Approximate values from a learned model for materials that may not exist (not simulated directly).

When Mo(110) bonded to Ta-terminated aluminium diboride-structured TaB2(0001) is calculated with ML-r2SCAN+rVV10 (remark: this method failed a lab check), the ideal work of separation is 5.8 J/m2. We ran ML-r2SCAN+rVV10 on Li(110) bonded to SiC(110) (zinc blende type) (remark: this method failed a lab check) and found that its ideal work of separation is 2.3 J/m2. We ran ML-r2SCAN+rVV10 on Bi(0001) bonded to FeB-structured TiSi(110) (remark: this method failed a lab check) and found that its ideal work of separation is 0.8 J/m2. When Cd(0001) on Sb2O3(100) (valentinite structure) is calculated with ML-r2SCAN+rVV10 (remark: this method failed a lab check), the ideal work of separation is 0.2 J/m2. When Sb(0001) on KBr(110) (rock salt structure) is calculated with ML-r2SCAN+rVV10 (remark: this method failed a lab check), the ideal work of separation is 0.2 J/m2. We ran ML-r2SCAN+rVV10 on Ti(0001) bonded to bismite-structured Bi2O3(010) (remark: this method failed a lab check) and found that its ideal work of separation is 4.3 J/m2. When Sb(0001) bonded to WC-terminated ζ-Fe2N-structured W2C(110) is calculated with ML-r2SCAN+rVV10 (remark: this method failed a lab check), the ideal work of separation is 1.8 J/m2. We ran ML-r2SCAN+rVV10 on W(110) bonded to rhenium trioxide-structured ReO3(110) (remark: this method failed a lab check) and found that its ideal work of separation is 2.8 J/m2. We ran ML-r2SCAN+rVV10 on Pd(111) on MgTiO3(0001) (ilmenite structure) (remark: this method failed a lab check) and found that its ideal work of separation is 1.0 J/m2. We ran ML-r2SCAN+rVV10 on Pt(001) bonded to δ-MoN-structured MoN(10−10) (remark: this method failed a lab check) and found that its ideal work of separation is 3.3 J/m2. We ran ML-r2SCAN+rVV10 on Pt(001) bonded to bixbyite-structured Y2O3(110) (remark: this method failed a lab check) and found that its ideal work of separation is 1.8 J/m2. We ran ML-r2SCAN+rVV10 on AgMg(110) bonded to ThH2-structured Pt2Si(101) (remark: this method failed a lab check) and found that its ideal work of separation is 2.5 J/m2. We ran ML-r2SCAN+rVV10 on In(101) bonded to rock salt-structured NaF(110) (remark: this method failed a lab check) and found that its ideal work of separation is 0.4 J/m2. We ran ML-r2SCAN+rVV10 on CuPd(110) bonded to fluorite-structured SrF2(111) (remark: this method failed a lab check) and found that its ideal work of separation is 0.6 J/m2. When Au(111) bonded to rock salt-structured LiF(110) is calculated with ML-r2SCAN+rVV10 (remark: this method failed a lab check), the ideal work of separation is 0.5 J/m2. When Ir(001) bonded to wurtzite-structured ZnO(11−20) is calculated with ML-r2SCAN+rVV10 (remark: this method failed a lab check), the ideal work of separation is 2.0 J/m2. When In(101) bonded to FeSi-structured RhSi(110) is calculated with ML-r2SCAN+rVV10 (remark: this method failed a lab check), the ideal work of separation is 1.7 J/m2. When Sr(111) bonded to B-type pentoxide-structured Ta2O5(110) is calculated with ML-r2SCAN+rVV10 (remark: this method failed a lab check), the ideal work of separation is 1.9 J/m2. When Co(0001) bonded to MnP-structured NiSi(210) is calculated with ML-r2SCAN+rVV10 (remark: this method failed a lab check), the ideal work of separation is 3.6 J/m2. When Y(0001) on Pb-ended PbTiO3(100) (tetragonal perovskite structure) is calculated with ML-r2SCAN+rVV10 (remark: this method failed a lab check), the ideal work of separation is 1.8 J/m2. When La(001) on TaN-ended TaN(11−21) (ε-TaN structure) is calculated with ML-r2SCAN+rVV10 (remark: this method failed a lab check), the ideal work of separation is 2.7 J/m2. We ran ML-r2SCAN+rVV10 on Cu3Au(111) bonded to rutile-structured MgF2(110) (remark: this method failed a lab check) and found that its ideal work of separation is 0.5 J/m2. When Os(0001) on TiAl-ended Ti3AlC(001) (antiperovskite structure) is calculated with ML-r2SCAN+rVV10 (remark: this method failed a lab check), the ideal work of separation is 4.5 J/m2. We ran ML-r2SCAN+rVV10 on Ta(110) bonded to MnP-structured IrSi(011) (remark: this method failed a lab check) and found that its ideal work of separation is 4.5 J/m2.